Predictions of a model fitted to DFT.

formula  space group  case  method  remark  result
GaInLi₂Se₄  I4̄  Zn-for-Ga substitution, in the growth limit that most favours this defect  ML-r2SCAN+rVV10 with HSE06 band edges  further charges may be stable  formation energy with Fermi level in mid gap 0.26 eV
LiBaSi₂P₃  P2₁/m  O-for-P substitution, in the growth limit that most favours this defect  ML-r2SCAN with HSE06 band edges  further charges may be stable  formation energy with Fermi level in mid gap 1.48 eV
ordered ZnS₀.₇₅Se₀.₂₅  P4̄3m  S-site vacancy, in the growth limit that most favours this defect  ML-r2SCAN+rVV10 with HSE06 band edges  further charges may be stable  formation energy with Fermi level in mid gap 2.07 eV
Nb₇TaLi₈O₂₄  R3  H interstitial, in the growth limit that most favours this defect  ML-r2SCAN with HSE06 band edges  further charges may be stable  formation energy with Fermi level in mid gap -0.14 eV
MoNb₂O₈  P1  H interstitial, in the growth limit that most favours this defect  ML-r2SCAN with HSE06 band edges  further charges may be stable  formation energy with Fermi level in mid gap -0.52 eV
Rb₃SbO₃  I4̄3m  Rb self-interstitial, in the growth limit that most favours this defect  ML-r2SCAN with HSE06 band edges  further charges may be stable  formation energy with Fermi level in mid gap 1.13 eV
C₁₇H₁₆N₂  P1̄  Sc-for-H substitution, in the growth limit that most favours this defect  ML-r2SCAN with HSE06 band edges  further charges may be stable  formation energy with Fermi level in mid gap 4.57 eV
C15H13NO7S  P-1  interstitial Na  an ML model of the study of a defect (r2SCAN, against HSE06's band edges)  further charges may be stable  defect's formation energy in mid-gap, under the growth that favours it 1.00 eV
PdSiSe₃  C2/m  H interstitial  an ML model of the study of a defect (r2SCAN+rVV10, against HSE06's band edges)  further charges may be stable  defect's formation energy in mid-gap, under the growth that favours it 1.26 eV
Fe₂Sr₃O₆  I4/mmm  Fe self-interstitial, in the growth limit that most favours this defect  ML-r2SCAN with HSE06 band edges  further charges may be stable  formation energy with Fermi level in mid gap 2.23 eV
Eu₂SiO₃Cl₂  I4/m  Si-site vacancy, in the growth limit that most favours this defect  ML-r2SCAN with HSE06 band edges  further charges may be stable  formation energy with Fermi level in mid gap 2.42 eV
Zn₃MgTe₃Se₂  Cc  N interstitial  an ML model of the study of a defect (r2SCAN+rVV10, against HSE06's band edges)  further charges may be stable  defect's formation energy in mid-gap, under the growth that favours it 3.04 eV
VCs₃O₃Se  P2₁/m  Se-site vacancy, in the growth limit that most favours this defect  ML-r2SCAN with HSE06 band edges  further charges may be stable  formation energy with Fermi level in mid gap 0.66 eV
BaAl₂P₄O₁₄  P1̄  Mg-for-Al substitution, in the growth limit that most favours this defect  ML-r2SCAN with HSE06 band edges  further charges may be stable  formation energy with Fermi level in mid gap -0.46 eV
SnBeAs₂  I4̄2d  Be-site vacancy  an ML model of the study of a defect (r2SCAN, against HSE06's band edges)  further charges may be stable  defect's formation energy in mid-gap, under the growth that favours it 1.38 eV
antifluorite Na₂Te  -  Te self-interstitial, in the growth limit that most favours this defect  ML-r2SCAN+rVV10 with HSE06 band edges  further charges may be stable  formation energy with Fermi level in mid gap 1.35 eV
ThZn₂Rb₂SeS₄  C2/c  N-for-S substitution, in the growth limit that most favours this defect  ML-r2SCAN+rVV10 with HSE06 band edges  further charges may be stable  formation energy with Fermi level in mid gap 1.63 eV
BiGd₁₇O₂₇  P3  Bi-on-Gd antisite defect, in the growth limit that most favours this defect  ML-r2SCAN with HSE06 band edges  further charges may be stable  formation energy with Fermi level in mid gap 0.46 eV
Ba4Ga2O7  P21/c  Cs on Ba's site, in the growth that favours it most  ML-r2SCAN with HSE06 band edges  further charges may be stable  formation energy with Fermi level in mid gap -0.20 eV
GaAl7Sb8  P3m1  interstitial Br  an ML model of the study of a defect (r2SCAN, against HSE06's band edges)  further charges may be stable  defect's formation energy in mid-gap, under the growth that favours it 2.93 eV
VTiLaN₄  P2₁/c  La-site vacancy, in the growth limit that most favours this defect  ML-r2SCAN with HSE06 band edges  further charges may be stable  formation energy with Fermi level in mid gap 5.13 eV
Be₄MgSr₃O₈  I4̄2d  Be self-interstitial, in the growth limit that most favours this defect  ML-r2SCAN+rVV10 with HSE06 band edges  further charges may be stable  formation energy with Fermi level in mid gap 0.53 eV
kieserite (MgSO₄·H₂O)  -  Cr-for-Mg substitution, in the growth limit that most favours this defect  ML-r2SCAN with HSE06 band edges  further charges may be stable  formation energy with Fermi level in mid gap 0.96 eV
OsFeTiSi  F4̄3m  Ti-on-Fe antisite defect, in the growth limit that most favours this defect  ML-r2SCAN with HSE06 band edges  further charges may be stable  formation energy with Fermi level in mid gap 0.63 eV
HfSr₂O₃F₂  P4/nmm  Li-for-Sr substitution, in the growth limit that most favours this defect  ML-r2SCAN with HSE06 band edges  further charges may be stable  formation energy with Fermi level in mid gap 0.17 eV
ordered Cd₀.₂₅Zn₀.₇₅Se  P4̄3m  F-for-Se substitution, in the growth limit that most favours this defect  ML-r2SCAN with HSE06 band edges  further charges may be stable  formation energy with Fermi level in mid gap 0.98 eV
Al₆AsP₅  Cm  Si-for-P substitution  an ML model of the study of a defect (r2SCAN+rVV10, against HSE06's band edges)  further charges may be stable  defect's formation energy in mid-gap, under the growth that favours it 1.13 eV
ZnSiP₂  I4̄2d  Fe-for-Si substitution, in the growth limit that most favours this defect  ML-r2SCAN with HSE06 band edges  further charges may be stable  formation energy with Fermi level in mid gap 1.60 eV
Ti₂CeO₆  C2/c  Nb-for-Ce substitution  an ML model of the study of a defect (r2SCAN, against HSE06's band edges, with one trapped carrier's self-interaction removed)  further charges may be stable  defect's formation energy in mid-gap, under the growth that favours it 0.17 eV
BeTe  P4₂/mnm  H interstitial  an ML model of the study of a defect (r2SCAN+rVV10, against HSE06's band edges)  further charges may be stable  defect's formation energy in mid-gap, under the growth that favours it 1.47 eV
AgZn2InS4  I-42m  V on Ag's site, in the growth that favours it most  ML-r2SCAN with HSE06 band edges  further charges may be stable  formation energy with Fermi level in mid gap 1.24 eV
ScSiTe₃  P3̄1m  Ag-for-Te substitution, in the growth limit that most favours this defect  ML-r2SCAN+rVV10 with HSE06 band edges  further charges may be stable  formation energy with Fermi level in mid gap 2.02 eV